Predictions of a model fitted to DFT.

At the ML-r²SCAN+rVV10 level, Rb₂LiLaSb₂ [Ibam, No. 72] shows a CBM effective mass of 1.19 m_e.
At the ML-r²SCAN+rVV10 level, the CuAl2-structured ditungsten boride (101)–nickel(111) interface (remark: this method failed a lab check) shows a work of separation of 4.98 J/m2.
At the ML-DFT-PBEsol level, Th₄In₄Si₂C₉ [P3̄m1, No. 164] shows an estimated Eg of 0.00 eV.
According to ML-r²SCAN+rVV10, amorphous Al34Sc24Ti21Sr21 oxynitride with 25% N (remark: a learned potential made the glass) has a formation energy E_f of -2.90 eV/atom.
According to ML-DFT-HSE06, interstitial Bi in Bi4NiS7 [C2/m] (remark: further charges may be stable) has an E(+/0) - E_VBM of 1.49 eV.
According to an ML model of a dielectric-dependent hybrid + SOC, PbZr0.25Hf0.75O3/SrSnO3 on NaTaO3(001) (remark: this method failed a lab check) has a band offset VBM(PbZr₀.₂₅Hf₀.₇₅O₃) − VBM(SrSnO₃) of 1.62 eV.
According to ML-r²SCAN+rVV10, R-3m RbErO2(0001) on R-3c AlF3(10-14) (remark: this method failed a lab check) has a work of separation of 0.30 J/m2.
According to ML-DFT-r2SCAN, Sr₂Pt₃Zn₄S [P4̄m2, No. 115] has an estimated Eg of 0.00 eV.
According to ML-r²SCAN with HSE06 band edges, MgEr on an indium arsenide (001) substrate (remark: this method failed a lab check; 4f levels left out) has an n-type barrier height of -0.64 eV.
According to ML-DFT-r2SCAN, Hf3Zr6TaB2Ru12 [P-6m2] has an estimated Eg of 0.00 eV.
According to ML-HSE06 on a learned potential's paths, O migration by the vacancy mechanism in PbSr3Ti4O12 [P4/mmm] (charge: -2, path: the easiest) has a diffusion barrier of 0.56 eV.
According to ML-DFT-r2SCAN, NaGa₂As₂ [R3̄m, No. 166] has a formation energy of -0.44 eV/atom.
At the ML-DFT-HSE06 level, Mg vacancy in Zn4MgS5 [I-4m2] (remark: further charges may be stable) shows an E(0/−) - E_VBM of 1.05 eV.
According to ML-r²SCAN with HSE06 band edges, an O-for-As substitution (O_As) in Cd₃SiAs₂S₂ [P4̄m2, No. 115] (remark: further charges may be stable) has an E(+/0) - E_VBM of 1.17 eV.
According to ML-DFT-r2SCAN, Zr₆Pd₅Ge [Cmmm, No. 65] has an estimated Eg of 0.00 eV.
At the ML-DFT-r2SCAN level, the (010) surface of NiHf(BO3)2 [P2/c] shows a specific surface energy of 0.95 J/m2.
At the ML-r²SCAN+rVV10 level, SnGaNbO₆ [Cm, No. 8] shows an estimated Eg of 2.65 eV.
According to ML-DFT-HSE06, Rb₂PuO₂Cl₄ [C2/m, No. 12] has a high-frequency dielectric constant of 2.71.
According to ML-DFT-r2SCAN, AuCu on an InGaAs₂(110) substrate has a specific interfacial energy of 0.67 J/m2.
According to ML-DFT-r2SCAN, the MgS(100) surface [I4cm, No. 108] has an ionization potential (IP) of 6.25 eV.
According to ML-r²SCAN+rVV10 with HSE06 band edges, Fddd Sc2Se3(001) on C2/c LuNbO4(010) has a band offset VBM(Sc₂Se₃) − VBM(LuNbO₄) of 3.70 eV.
At the ML-DFT-r2SCAN level, the ErScSi(001) surface [P4/nmm, No. 129] shows a work function Φ of 2.73 eV.
According to ML-r²SCAN+rVV10, the InGeS₃(0001) surface [P3̄1m, No. 162] (from the bulk band edges) has an ionization potential (IP) of 6.38 eV.
According to ML-r²SCAN+rVV10 with HSE06 band edges, monolayer GaTe on ZrSiS (remark: this method failed a lab check) has an n-type barrier height of 1.21 eV.
According to ML-r²SCAN with HSE06 band edges, CaGe on a cadmium telluride (110) substrate (remark: this method failed a lab check) has an n-type barrier height of -0.25 eV.
According to ML-r²SCAN+rVV10, Ce3In4Ge [I4/mcm] has a formation energy of -0.63 eV/atom.
According to ML-r²SCAN on a learned potential's paths, Sc vacancy hopping in Ti₂CSc [P4/mmm, No. 123] (path: the easiest) has a diffusion barrier of 1.41 eV.
At the ML-r²SCAN+rVV10 with HSE06 band edges level, a Li-for-Sr substitution (Li_Sr) in orthorhombic inverse perovskite Sr₃SiO (remark: further charges may be stable) shows an E(0/−) - E_VBM of 0.00 eV.
At the ML-HSE06 + SOC level, the InₓGa₁₋ₓAs (x = 0.4375)/GaAs₁₋ₓPₓ (x = 0.875) heterojunction, pseudomorphic on InP(001) (remark: this method failed a lab check) shows a band offset CBM(GaAs₀.₁₂₅P₀.₈₇₅) − CBM(In₀.₄₃₇₅Ga₀.₅₆₂₅As) of 0.35 eV.
According to ML-RPBE, the AgRhGeS₄(011) surface [Imma, No. 74] has an oxygen adsorption energy calculated with the RPBE functional of 1.21 eV.
At the ML-r²SCAN+U level, NaBiSnO4 [P4/nmm] shows a formation energy of -1.66 eV/atom.
According to ML-r²SCANh, LiReAg₂O₇ [P1̄, No. 2] has an estimated Eg of 1.65 eV.